Al2Cu2Ga3InS10 (C2/c, No. 15) was studied in ML-r²SCAN+rVV10, where its bulk modulus equals 66 GPa. Within ML-r²SCAN+rVV10 with HSE06 band edges, cubic zirconium dodecaboride (110) on cubic gallium nitride (110) (remark: this method failed a lab check) is found to have an electron barrier of 0.63 eV. Within ML-r²SCAN with HSE06 band edges, interstitial H in strontium hydroxide bromide (Sr(OH)Br) (Pnma, No. 62) (in the growth that favours it most) (remark: further charges may be stable) is found to have a formation energy with Fermi level in mid gap of 1.05 eV. Within ML-r2SCAN meta-GGA, Te6SnGe (Pmm2) is found to have a bulk modulus of 21.5 GPa. In3GaSeS4 (P-1) was studied in ML-r²SCAN+rVV10, where its hole mass equals 1.15 m_e. Within ML-r2SCAN meta-GGA, In5MgPt3Sr2Zn5 (P-3, No. 147) is found to have a shear modulus of 23.2 GPa. B3Ga2MgW5(12-32) (R-3m, No. 166) was studied in ML-r2SCAN meta-GGA, where its work function equals 4.39 eV. (Al2O3)0.51(Ta2O5)0.39(Lu2O3)0.1 glass was studied in ML-r²SCAN+rVV10 (remark: a learned potential made the glass), where its Young's modulus equals 117 GPa.